Machine-learning estimates, not calculations

| Crystal | Symmetry | System | Functional | Result |
|---|---|---|---|---|
| Al2O3 | R-3c | interstitially diffusing S [0], corundum | estimated r2SCAN | kinetic barrier to long-range diffusion 1.52 eV |
| SiC | - | diffusing Hf interstitials with charge +2, 4H | surrogate r2SCAN | kinetic barrier to long-range diffusion 2.22 eV |
| CdTe | F-43m | interstitial Nb diffusion, zinc-blende, charge +3 | surrogate r2SCAN | long-range migration barrier 1.17 eV |
| Y2O3 | - | S_O with a neighbouring V_O in the +2 charge state, bixbyite | surrogate r2SCAN | migration energy 1.9 eV |